README: all listed values are machine-learned estimates of what the stated method would give and should not be cited as calculations or measurements. Some random noise has been added.

The value we adopt for the ML-HSE06 binding energy (drop in energy from two distant neutral defects to one neutral pair) of substitutional titanium on the W site next to ruthenium at a site normally held by W in single-layer WSe2 is 0.8 eV.
In this work, the binding energy (positive if they attract) (between neutral defects) for a defect pair of a W dopant on a Ge site and an Ag interstitial in zinc-blende SiGe (alloy with ordered site occupancy) at the ML-HSE06 level is 1.5 eV.
ML-HSE06 predicts the E_bind (energy cost of separating the pair) for neutral pair from neutral constituents for the nickel-silver pair (Ni_{i}–Ag_{Ge}) in α-Ge to be 1.5 eV.
Our ML-r2SCAN estimate of the work of separation after relaxation for an overlayer of Au(111) on BaWO4(001) with 9.5 carbon atoms per square nanometre at the buried interface (remark: not checked against measurements) is about 0.2 J m-2.
If you need the binding energy (positive if they attract) (between neutral defects) for H on the O site adjacent to Mo at an interstitial site in sinoite (Si<sub>2</sub>N<sub>2</sub>O), ML-HSE06 gives about 4.1 eV.
